Properties predicted by machine learning:

Pb2ZrTiO8 in P2/c / ML-r2SCAN / average lattice thermal conductivity κ$_L$ at 300 K without isotope scattering (Boltzmann transport equation, r2SCAN): 4.6 W/mK
Na$_2$YbReH$_8$N$_6$ in P2$_1$ / ML-r2SCAN / effective mass of a hole (m*$_h$): 13.9 m₀
NiTi$_8$O$_{18}$ in C2/m / ML-r2SCAN / ΔH$_f$: -3.02 eV per atom
CsRbMgNp$_2$S$_6$ in Cmm2 / ML-HSE06 / predicted energy band gap: 2.25 eV
Na$_2$TbWO$_4$(PO$_4$) in Ibca / ML-r2SCAN / average electron effective mass: 3.6 m₀
Cd$_{16}$H$_{16}$ClBiO$_3$ in P2$_1$ / ML-r2SCAN+rVV10 / average electron effective mass: 0.46 m₀
monolayer α-In2Se3 (octahedral In down) on Ag(110) / ML-r2SCAN+rVV10 with HSE06 band edges (remark: this method failed a lab check) / n-type barrier height: -0.57 eV
amorphous Sb14Sn34Se52 / ML-r2SCAN+rVV10 (remark: a learned potential made the glass) / energy of formation: -0.24 eV per atom
CuIPaO$_6$ in P-31c / ML-HSE06 / predicted energy band gap: 1.18 eV
Li$_2$O$_8$RbTaTe in P6$_3$mc / ML-r2SCAN / bulk elastic modulus: 68 GPa
CuLuS$_2$ in C2/m, neutral sulfur vacancy defect ($\mathrm{Vac_{S}}$), in the sulfur-rich limit / ML-r2SCAN / formation energy E$_f$: 3.89 eV
ScGa$_5$(BO$_3$)$_6$ in P-3 / ML-r2SCAN+rVV10 / ΔH$_f$: -2.55 eV per atom
In$_{0.4375}$Ga$_{0.5625}$As$_{0.625}$P$_{0.375}$/In$_{0.75}$Al$_{0.25}$As$_{0.5}$Sb$_{0.5}$ heterostructure on a (001) GaSb substrate / ML-HSE06+SOC (remark: this method failed a lab check) / conduction band lineup (In$_{0.75}$Al$_{0.25}$As$_{0.5}$Sb$_{0.5}$ measured from In$_{0.4375}$Ga$_{0.5625}$As$_{0.625}$P$_{0.375}$): 0.36 eV
Cs$_2$MgS$_3$ in Pbcm, (010) face / ML-r2SCAN+rVV10 / surface energy: 0.26 J/m²
MnIr$_6$Li$_5$ in Cmmm, (201) face / ML-RPBE / CO adsorption energy (RPBE): -2.34 eV
melt-quenched amorphous Si$_{0.69}$La$_{0.21}$Al$_{0.1}$O$_{1.102}$N$_{0.495}$ / ML-r2SCAN (remark: a learned potential made the glass) / predicted gap with tail states: 3.35 eV